A fitted model's guesses (not simulated directly):

Q: What does ML-r2SCAN shifted to the HSE06 gap give for Gd2Ge2O7 (Pnma)?
A: The optical absorption edge at 1 μm⁻¹ (direct transitions only) is 5.60 eV.

Task: estimate the ML-hybrid DFT (HSE06) result for KAlP<sub>4</sub>O<sub>12</sub> (C2/m, #12).
Answer: high-frequency polarizability α<sub>∞</sub> 17.6 Å³ per formula unit

Task: estimate the ML-DFT (r2SCAN) result for K<sub>2</sub>Ca<sub>3</sub>S<sub>4</sub> (001) (P2/c, #13).
Answer: energy of filled surface states above the top of the valence band 0.220 eV

Task: estimate the ML-r2SCAN+rVV10 result for Cd<sub>2</sub>Sr<sub>4</sub>Bi<sub>3</sub>N<sub>2</sub> (I4/mmm, #139).
Answer: spectral reflectance R(λ) at 633 nm 24.0 %

Q: What does ML-hybrid DFT (HSE06) give for Tl<sub>2</sub>HgNpBr<sub>6</sub> (R3, #146)?
A: The estimated minimum direct energy gap is 2.41 eV.

Q: What does ML-DFT (r2SCAN) give for Co2PdGe2 (P4/mbm)?
A: The imaginary dielectric function ε<sub>2</sub> (interband only) at 0.75 eV is 36.9.

Q: What does ML-DFT (r2SCAN) give for ZrNbWN<sub>5</sub> (Cm, #8)?
A: The average phonon frequency is 408 cm-1.

Task: estimate the ML-r2SCAN+U result for Sr<sub>4</sub>LaMoO<sub>8</sub> (P2/m, #10).
Answer: T<sub>MFA</sub> 7.7 K